{"compound": "La4Zr3O12", "space_group": "No. 1", "system": "Cl at the O position", "method": "ML-r²SCAN with HSE06 band edges", "remark": "further charges may be stable", "(+1/0) level relative to the valence band maximum [eV]": 4.36}
{"compound": "Mn4V3CuSe10", "space_group": "Pm", "method": "ML-r2SCAN", "Drude plasma frequency [eV]": 0.98}
{"compound": "fcc copper", "system": "titanium dissolved at low concentration", "method": "ML-r2SCAN", "solution energy relative to the elemental solute [eV]": 0.26}
{"compound": "PbTiO3/PbZr0.25Ti0.75O3 on BiScO3(001)", "method": "an ML model of a dielectric-dependent hybrid + spin-orbit coupling", "remark": "this method failed a lab check", "valence band lineup (first layer measured from the second layer) [eV]": 0.11}
{"compound": "AlF3(11−20)/Pb(001) interface", "method": "ML-r²SCAN+rVV10", "remark": "this method failed a lab check", "work of separation [J m⁻²]": 0.20}
{"compound": "Zr5Pd6SeO2", "space_group": "No. 123", "method": "ML-r²SCAN+rVV10", "K0 [GPa]": 144}
{"compound": "(0 0 1)-oriented Hf24GeSi7O64 surface", "space_group": "No. 111", "method": "an ML model of the study of adsorption in HSE06 (starting from r²SCAN's structures)", "ΔE_ads(H2O) at the HSE06 level [eV]": -1.14}
{"compound": "(0 0 1)-oriented Nb4Bi2S surface", "space_group": "No. 139", "method": "an ML model of the study of adsorption in HSE06 (starting from r²SCAN's structures)", "HSE06 adsorption energy of O [eV]": 0.65}
{"compound": "LiNbO2", "space_group": "P63/mmc", "method": "ML-r2SCAN", "clamped-ion permittivity ε∞ computed with the r2SCAN functional": 8.4}
{"compound": "junction between Si0.9375Ge0.03125Sn0.03125 and Ge on GaAs(001)", "method": "ML-HSE06 + spin-orbit coupling", "remark": "this method failed a lab check", "valence band lineup (first layer measured from the second layer) [eV]": -0.54}
{"compound": "amorphous Ge–Sb–Se (22 at.% Ge, 16 at.% Sb and 62 at.% Se)", "method": "ML-r2SCAN", "remark": "a learned potential made the glass", "zero-frequency dielectric constant": 13.7}
{"compound": "La3AlGaB3O12", "space_group": "P1", "system": "neutral O vacancy, O-rich", "method": "ML-r2SCAN", "E_form [eV]": 5.07}
{"compound": "TiTa2Se6", "space_group": "C2/m", "system": "(20-1) surface", "method": "ML-r²SCAN+D4", "E_vac − EF [eV]": 5.00}
{"compound": "amorphous Si62Ta20La18 oxide", "method": "ML-r2SCAN", "remark": "a learned potential made the glass", "formation energy E_f [eV/atom]": -3.07}
{"compound": "Ba3Ta on amorphous ZrO2", "method": "ML-r2SCAN", "remark": "a learned potential made the glass", "unrelaxed work of adhesion [J m⁻²]": 2.97}
{"compound": "Hf on AlGaN2(0001)", "method": "ML-r²SCAN with HSE06 band edges", "remark": "this method failed a lab check", "φBn [eV]": 1.37}